Machine-learning estimates, not calculations

tetragonal MoSi2(001) grown on tetragonal Ba2ZnN2(101) | surrogate r²SCAN+rVV10 (remark: this method failed a lab check: work of separation) | work of separation (WoS) 0.67 J m-2
TiSi2-type RuAl2(101) grown on HfO2(010) (Pbca) | surrogate r²SCAN+rVV10 | work of separation (WoS) 2.09 J m-2
tetragonal HgCdTe2(100) [zincblende (110)] grown on zircon-type HfSiO4(101) | surrogate r²SCAN+rVV10 | work of separation (WoS) 0.52 J m-2
monoclinic Ni5Ge3(110) grown on cubic BP(111)B | surrogate r²SCAN+rVV10 (remark: this method failed a lab check: work of separation) | work of separation (WoS) 3.07 J m-2
L12 NbRh3(100) grown on cubic CdF2(110) | surrogate r²SCAN+rVV10 (remark: this method failed a lab check: work of separation) | work of separation (WoS) 2.14 J m-2
cubic ZrRh3(110) grown on hexagonal ZrB2(10-11) | surrogate r²SCAN+rVV10 | work of separation (WoS) 4.44 J m-2
fcc Co(100) grown on MAX-phase Zr2InN(0001) | surrogate r²SCAN+rVV10 | work of separation (WoS) 4.66 J m-2
rhombohedral Pt3Te4(0001) grown on rhombohedral NaHoS2(0001) | surrogate r²SCAN+rVV10 (remark: this method failed a lab check: work of separation) | work of separation (WoS) 0.36 J m-2
hexagonal Zr5Ge3(10-10) grown on cubic AlAs(110) | surrogate r²SCAN+rVV10 (remark: this method failed a lab check: work of separation) | work of separation (WoS) 2.39 J m-2
Im-3m Fe(100) on P4132 Nb3Al2C(100) | surrogate r²SCAN+rVV10 | work of separation (WoS) 3.72 J m-2
Cu(111) on Mo-ended MoB2(0001) (rhombohedral MoB2 structure) | surrogate r²SCAN+rVV10 (remark: this method has passed no lab check, and failed one on pairs that react) | interfacial cleavage energy 3.97 J m-2
orthorhombic Ni2Ge(101) grown on β-ThCl4(100) | surrogate r²SCAN+rVV10 (remark: this method failed a lab check: work of separation) | work of separation (WoS) 0.35 J m-2